Neural-network predictions for real and hypothetical materials (not calculations):

Formula; Functional; Remark; Interfacial work of separation [J/m²]
Ce(001) on Pd2Si(11−21) (Fe2P structure); ML-r²SCAN+rVV10; this method failed a lab check; 3.11
film of Ag(111) on NaTaO3(010) (orthorhombic perovskite structure); ML-r²SCAN+rVV10; this method failed a lab check; 0.52
Rh(001) on Ti2N(110) (anti-rutile structure); ML-r²SCAN+rVV10; this method failed a lab check; 4.88
film of Ni(001) on MgTiO3(10−14) (ilmenite structure); ML-r²SCAN+rVV10; this method failed a lab check; 1.46
film of Ni(111) on W-ended W2B(001) (CuAl2 structure); ML-r²SCAN+rVV10; this method failed a lab check; 5.55
film of CoAl(110) on ReO3(110) (rhenium trioxide structure); ML-r²SCAN+rVV10; this method failed a lab check; 1.57
film of Nb(110) on CoSi2(110) (fluorite structure); ML-r²SCAN+rVV10; this method failed a lab check; 4.49
film of Sb(0001) on PtSi(111) (MnP structure); ML-r²SCAN+rVV10; this method failed a lab check; 1.01
film of Pt(111) on MgTiO3(0001) (ilmenite structure); ML-r²SCAN+rVV10; this method failed a lab check; 0.88
film of TiAl(101) on SrMoO3(110) (cubic perovskite structure); ML-r²SCAN+rVV10; this method failed a lab check; 2.72
film of Cu3Au(111) on ZrSiO4(100) (zircon structure); ML-r²SCAN+rVV10; this method failed a lab check; 0.78
film of Pd(001) on TaN(001) (rock salt structure); ML-r²SCAN+rVV10; this method failed a lab check; 3.72
film of CuPd(110) on YAlO3(100) (orthorhombic perovskite structure); ML-r²SCAN+rVV10; this method failed a lab check; 1.39
Ba(110) on TiO2(101) (rutile structure); ML-r²SCAN+rVV10; this method failed a lab check; 1.83
film of Ru(0001) on RhSi(001) (FeSi structure); ML-r²SCAN+rVV10; this method failed a lab check; 4.15
Ca(001) on GaN(11−20) (wurtzite structure); ML-r²SCAN+rVV10; this method failed a lab check; 1.78
film of Sr(001) on KTaO3(110) (cubic perovskite structure); ML-r²SCAN+rVV10; this method failed a lab check; 1.38
film of Sn(100) on Ti-ended CaTiO3(010) (orthorhombic perovskite structure); ML-r²SCAN+rVV10; this method failed a lab check; 0.60
film of Fe(110) on C(0001) (graphite structure); ML-r²SCAN+rVV10; this method failed a lab check; 0.72
TiN(001) on Mo-ended Mo3Si(001) (A15 structure); ML-r²SCAN+rVV10; this method failed a lab check; 2.33
film of CoAl(110) on CaF2(110) (fluorite structure); ML-r²SCAN+rVV10; this method failed a lab check; 0.53
Cu(111) on Ti2N(111) (anti-rutile structure); ML-r²SCAN+rVV10; this method failed a lab check; 2.79
film of Zr(0001) on W5Si3(101) (W5Si3 structure); ML-r²SCAN+rVV10; this method failed a lab check; 4.45
film of CuZn(110) on Ti5Si3(10−10) (Mn5Si3 structure); ML-r²SCAN+rVV10; this method failed a lab check; 3.14
film of Sb(0001) on Zr-ended Zr2SnC(0001) (211 MAX structure); ML-r²SCAN+rVV10; this method failed a lab check; 2.11
film of Mo(110) on La2O3(0001) (A-type sesquioxide structure); ML-r²SCAN+rVV10; this method failed a lab check; 1.58
film of Be(0001) on Ta2O5(110) (B-type pentoxide structure); ML-r²SCAN+rVV10; this method failed a lab check; 0.97
film of W(110) on C(111) (diamond structure); ML-r²SCAN+rVV10; this method failed a lab check; 2.99
V(110) on Si-ended Mo3Si(110) (A15 structure); ML-r²SCAN+rVV10; this method failed a lab check; 4.78
film of Co(0001) on B-ended ZrB2(0001) (aluminium diboride structure); ML-r²SCAN+rVV10; this method failed a lab check; 5.15
film of Ir(001) on Ta-ended Ta2B(001) (CuAl2 structure); ML-r²SCAN+rVV10; this method failed a lab check; 6.59
film of Rh(001) on ZrSiO4(101) (zircon structure); ML-r²SCAN+rVV10; this method failed a lab check; 1.73